Learned estimates of DFT results (not calculations):

Sr3AuO (space group I4/mcm), (211) surface by ML-r2SCAN+rVV10 -> electron work function 2.7 eV
(011̄2)-oriented Mg₇Fe₂ surface (space group P3̄m1) by ML-DFT-r2SCAN -> electron work function 3.6 eV
La2Ta3Co4B4N3 (space group I4/mmm), (001) surface by ML-DFT-r2SCAN -> electron work function 1.9 eV
(010)-oriented Pd₅In₂Ga surface (space group Pbam) by ML-DFT-r2SCAN -> electron work function 4.4 eV
(113)-oriented Pd₅Pb₂ surface (space group P4/mmm) by ML-DFT-r2SCAN -> electron work function 4.4 eV
(100)-oriented BaAu₄Cd surface (space group Cmmm) by ML-DFT-PBEsol -> electron work function 3.8 eV
(101̄4)-oriented Zr₃Rh₄ surface (space group R3̄) by ML-DFT-r2SCAN -> electron work function 3.9 eV
Mg2AgNi (space group Fm-3m), (211) surface by ML-DFT-r2SCAN -> electron work function 3.8 eV